At the ML-HSE06 level, a-Se₇₆Ge₂₄ (remark: a learned potential made the glass) shows an estimated band gap excluding tail states of 2.39 eV.

According to ML-r²SCAN, amorphous Sc₂O₃/La₂O₃-doped SiO₂ (10.2 mol% Sc₂O₃ and 3.4 mol% La₂O₃) (remark: a learned potential made the glass) has an estimated electronic band gap taking tail states into account of 4.42 eV.

At the ML-r2SCAN+D3 level, a-S₄₁As₄₀Y₁₀Ge₉ (remark: a learned potential made the glass) shows an estimated band gap excluding tail states of 1.82 eV.

According to ML-HSE06, a-Ga₂O₃-Sc₂O₃ (38 mol% Sc₂O₃, balance Ga₂O₃) (remark: a learned potential made the glass) has an estimated electronic band gap taking tail states into account of 4.54 eV.

According to ML-r2SCAN+D3, a-As₂₈S₂₈Te₂₅Ga₁₉ (remark: a learned potential made the glass) has an estimated band gap excluding tail states of 1.33 eV.

At the ML-HSE06 level, a-Si₀.₆₃Al₀.₃₇O₀.₉₃N₀.₅₉ (remark: a learned potential made the glass) shows an estimated electronic band gap taking tail states into account of 4.49 eV.

According to ML-r²SCAN, a-Si₀.₈₄Y₀.₀₉Sc₀.₀₇O₁.₁₇N₀.₅ (remark: a learned potential made the glass) has an estimated electronic band gap taking tail states into account of 3.42 eV.

According to ML-HSE06, amorphous Ge52Si22S26 (remark: a learned potential made the glass) has an estimated band gap excluding tail states of 1.75 eV.

According to ML-HSE06, amorphous CaO/Y₂O₃-doped SiO₂ (14.6 mol% CaO and 4.2 mol% Y₂O₃) (remark: a learned potential made the glass) has an estimated electronic band gap taking tail states into account of 5.74 eV.

According to ML-r2SCAN+D3, a-S₇₁Ge₁₉Si₁₀ (remark: a learned potential made the glass) has an estimated band gap excluding tail states of 2.51 eV.

At the ML-r²SCAN level, amorphous Ge63Y28Ta9 oxide (remark: a learned potential made the glass) shows an estimated electronic band gap taking tail states into account of 3.83 eV.

At the ML-HSE06 level, amorphous Si25Te39Se36 (remark: a learned potential made the glass) shows an estimated band gap excluding tail states of 2.03 eV.